According to ML-r2SCAN, tetragonal Ag1 Am1 Mo2 O8 (#82) has an electron effective mass m* of 17 m₀. According to ML-r2SCAN, the (100) surface of tetragonal N1 Ti3 Zn1 (#127) has a vacuum work function of 3.6 eV. At the ML-r2SCAN level, hexagonal In9 Ni6 Tb2 V1 (#191) shows an intrinsic resistivity at 300 K of 41 uOhm cm. According to ML-r2SCAN, the (011) surface of orthorhombic Ba1 Ca2 Pd2 Si2 (#71) has an E<sub>surf</sub> of 0.7 J/m². According to ML-r²SCAN with HSE06 band edges, a Mg<sub>Sc</sub> center in tetragonal Ba1 La2 O7 Sc2 (#136) (growth conditions most conducive to defect formation) (remark: further charges may be stable) has a defect formation enthalpy with the Fermi energy at midgap of -0.6 eV. According to ML-r2SCAN, an isolated Cu impurity in hexagonal Ta (#191) has a solution energy E<sub>sol</sub> (elemental solute reference) of 0.5 eV. According to ML-r²SCAN+rVV10 with HSE06 band edges, Au(111) on CaWO4(001) (scheelite structure) has a Schottky barrier Φ<sub>n</sub> of 1.9 eV. At the ML-HSE06 level, trigonal As3 B3 N8 (#159) shows a modulus of elasticity in shear of 129 GPa. According to ML-r2SCAN, the (001) surface of orthorhombic Ga7 Pt4 Y3 (#71) has a vacuum work function of 3.9 eV. According to ML-r²SCAN+rVV10 with HSE06 band edges, the ThSe<sub>2</sub>(100) [Pnma]/Na<sub>2</sub>HgO<sub>2</sub>(001) [I4/mmm] interface has a valence band step from Na<sub>2</sub>HgO<sub>2</sub> to ThSe<sub>2</sub> of -0.7 eV. At the ML-r²SCAN+rVV10 with HSE06 band edges level, Pm-3m ZrRh3(110) on P4/nmm LaOF(001) (remark: this method failed a lab check) shows a Schottky barrier Φ<sub>n</sub> of 3.2 eV. At the ML-r2SCAN level, the (101) surface of orthorhombic Fe3 W1 (#51) shows an E<sub>surf</sub> of 2.8 J/m². According to ML-r2SCAN, Sn2GeAl4 (I-4) has a bulk modulus K of 61 GPa. At the ML-r²SCAN+rVV10 with HSE06 band edges level, TaC(100) [Fm-3m] deposited on La<sub>2</sub>O<sub>3</sub>(110) [Ia-3] (remark: this method failed a lab check) shows a Schottky barrier Φ<sub>n</sub> of 1.4 eV. At the ML-r2SCAN level, a neutral Va<sub>Ba</sub> center in orthorhombic Ba2 Ir1 Rh1 Si2 (#44) (μ_Ba at the Ba-rich limit) shows a formation energy of 2.4 eV. According to ML-r²SCAN+rVV10, the (010) surface of monoclinic Br6 Hg1 Sn2 (#12) (from the bulk band edges) has an IP of 6.4 eV. According to ML-r²SCAN+rVV10 with HSE06 band edges, Tc(0001) [P6<sub>3</sub>/mmc] deposited on BaPdS<sub>2</sub>(110) [Cmcm] (remark: this method failed a lab check) has a Schottky barrier Φ<sub>n</sub> of 0.0 eV. According to ML-r2SCAN, a neutral Va<sub>N</sub> center in trigonal N2 O1 Pu6 (#162) (μ_N at the N-rich limit) has a formation energy of 3.7 eV. According to ML-r²SCAN+rVV10, the Co(110) [Fm-3m]/CuGaSe<sub>2</sub>(101) [I-42d] interface (remark: this method failed a lab check) has a work of interfacial separation of 2.0 J/m². According to ML-r²SCAN+rVV10, tetragonal Ca4 Se5 Y1 (#139) has a Drude plasma frequency of 2.6 eV. At the ML-r²SCAN+rVV10 level, Mo(110) on MgO(001) (rock salt structure) (remark: this method failed a lab check) shows a work of separation (WoS) of 0.9 J/m². According to ML-r2SCAN, hexagonal Co5 Ni5 Yb2 (#187) has a Drude plasma frequency of 3.5 eV. At the ML-r²SCAN+rVV10 with HSE06 band edges level, Ir(001)/KCl(001) shows a Schottky barrier Φ<sub>n</sub> of 3.2 eV. According to ML-r²SCAN+U, cubic Ca1 Fe1 O18 Sn2 V7 (#217) (remark: without LO-TO splitting) has a highest phonon wavenumber at q = 0 (without LO–TO splitting) of 748 cm^-1. According to ML-r2SCAN, monoclinic Na2 Ni2 O6 Te1 (#12) has an estimated energy band gap of 2.4 eV. According to ML-r2SCAN, the (102) surface of tetragonal Ag5 Cu1 Hg2 Pd8 (#123) has a vacuum work function of 4.7 eV. At the ML-r2SCAN level, triclinic Cu3 La12 O26 S8 Sb3 Zn10 (#1) shows an effective mass of a hole (m*<sub>h</sub>) of 3.0 m₀. According to ML-r²SCAN+rVV10, amorphous ZrO<sub>2</sub>-MgO-La<sub>2</sub>O<sub>3</sub> (molar ratio 48.4:44.1:7.5) (remark: a learned potential made the glass) has a formation energy per atom of -3.4 eV/atom. According to ML-r2SCAN, tetragonal Ba1 Ge1 Mn1 (#109) has a modulus of elasticity in shear of 28 GPa. At the ML-r2SCAN level, amorphous SiO<sub>2</sub>-Sc<sub>2</sub>O<sub>3</sub>-Y<sub>2</sub>O<sub>3</sub>-Al<sub>2</sub>O<sub>3</sub> (molar ratio 73.4:20.3:4.4:1.9) (remark: a learned potential made the glass) shows an estimated electronic band gap taking tail states into account of 4.4 eV. According to ML-r²SCAN+rVV10 with HSE06 band edges, a N<sub>O</sub> center in monoclinic C<sub>6</sub>H<sub>3</sub>Cl<sub>2</sub>OTl (#14) (remark: further charges may be stable) has a (0/-) level relative to the valence band maximum of 1.8 eV. According to ML-r²SCAN+rVV10, Rb4AsF3 (Cmcm) has a modulus of elasticity in shear of 11 GPa.